Neural-network predictions for real and hypothetical materials (not first-principles results).

ML-r²SCAN run on BaNbCr2Pb3S9 (space group Cc) finished: electron effective mass = 2.13 m_0
ML-r2SCAN+U run on 1:2 ordered perovskite barium nickel niobate finished: electron effective mass = 1.34 m_0
ML-r²SCAN run on AuScS2 (space group R3m) finished: electron effective mass = 0.54 m_0
ML-r2SCAN+rVV10 run on C16H18Cl2O2Sn (space group P-1) finished: electron effective mass = 5.6 m_0
ML-r2SCAN+rVV10 run on LuAcS3 (space group Pnma) finished: electron effective mass = 0.60 m_0
ML-r2SCAN+rVV10 run on thallium fluorosilicate (Tl2SiF6) (space group P-3m1) finished: electron effective mass = 0.64 m_0
ML-r²SCAN run on NaLiTl8H5F5 (space group P2_12_12_1) finished: electron effective mass = 0.67 m_0
ML-r2SCAN+rVV10 run on LaInGeS4 (space group P2_1) finished: electron effective mass = 0.91 m_0
ML-r2SCAN+rVV10 run on BiSI (space group C2) finished: electron effective mass = 0.41 m_0
ML-r2SCAN+U run on Ca2ScVO6 (space group P4/nbm) finished: electron effective mass = 1.27 m_0
ML-r²SCAN run on Cu4Hf7S16 (space group R-3m) finished: electron effective mass = 0.44 m_0
ML-r2SCAN+rVV10 run on CsRb2Cl3 (space group P-3m1) finished: electron effective mass = 0.43 m_0
ML-r²SCAN run on Ba2Zn(N3)4 (space group Pca2_1) finished: electron effective mass = 3.5 m_0
ML-r2SCAN+rVV10 run on FeGa3(BO3)4 (space group R32) finished: electron effective mass = 35 m_0
ML-r²SCAN run on CsLiCaNiTe4H4 (space group Cm) finished: electron effective mass = 0.55 m_0
ML-r²SCAN run on SrCu4TiO(AsO4)4 (space group P42_12) finished: electron effective mass = 13.5 m_0
ML-r2SCAN+U run on Mg8Co8CuAg7F48 (space group P2_1/m) finished: electron effective mass = 22.2 m_0
ML-r²SCAN run on Li3Mg2SbS6 (space group C2/m) finished: electron effective mass = 0.68 m_0
ML-r²SCAN run on NaLi3V4O12 (space group C2) finished: electron effective mass = 9.6 m_0
ML-r2SCAN+rVV10 run on C6H8BaO10S2 (space group P-1) finished: electron effective mass = 8.8 m_0
ML-r²SCAN run on Ag16BiGa7B8S32 (space group I-4) finished: electron effective mass = 0.54 m_0
ML-r2SCAN+rVV10 run on K2SnNaCl6 (space group I4/mmm) finished: electron effective mass = 1.53 m_0
ML-r2SCAN+rVV10 run on K5Cl9 (space group Fm-3m) finished: electron effective mass = 3.8 m_0
ML-r²SCAN run on NbNOF6 (space group I2_13) finished: electron effective mass = 26.3 m_0